| Compound | Space group | Functional | Result |
|---|---|---|---|
| rhombohedral vanadium nickel palladium fluoride V4NiPd3F20 | R-3, No. 148 | ML-r2SCAN+U shifted to the HSE06 gap | constringence 8.3 |
| tetragonal La-Sc-Pd compound La3ScPd4 | P4/mmm, No. 123 | ML-DFT-r2SCAN | ε″ (interband, 3 eV) 9.5 |
| Sc5SeS4 | R-3m | ML-DFT-r2SCAN | transverse speed of sound 3.70 km/s |
| triclinic Sc-Al compound Sc2Al3 | P-1, No. 2 | ML-DFT-r2SCAN | magnetic moment 0.001 Bohr magnetons per atom |
| tetragonal Nb-Mo-Al compound NbMo2Al | P42/mmc, No. 131 | ML-DFT-r2SCAN | reflectivity at 650 nm 58.8 % |
| Li4Ti2Cu3AgS8 | C2 | ML-DFT-r2SCAN | phonon contribution to the static permittivity 3.29 |
| orthorhombic magnesium cadmium zinc selenide Mg2CdZn2Se5 | Cmc21, No. 36 | ML-DD-r2SCANH with spin-orbit coupling | offset of the lowest direct gap above the band gap computed with DD-r²SCANH 0.000 eV |
| HfAg4SnIr2O10 | R3m | ML-DFT-r2SCAN | ρ 8.81 g/cm³ |
| triclinic Bi4TiZrCa2S12 | P-1, No. 2 | ML-r2SCAN+rVV10 | energy offset between the first and second valence bands 0.067 eV |
| cubic Np-Zn compound NpZn3 | Pm-3m, No. 221 | ML-DFT-r2SCAN | saturation magnetization 0.000 T |
| monoclinic tantalum iron germanide TaFe4Ge | C2/m, No. 12 | ML-DFT-r2SCAN | density of states at the Fermi level 0.504 per eV per atom |
| ScInCN2F3 | P42nm | ML-r2SCAN shifted to the HSE06 gap | long-wavelength Δn 0.44 |